Machine-learning estimates, not calculations

| Formula | Case | Functional | Binding energy of the neutral pair [eV] |
|---|---|---|---|
| bixbyite In2O3 | B_In substitution next to an Y_In substitution | ML-estimated HSE06 | 0.25 |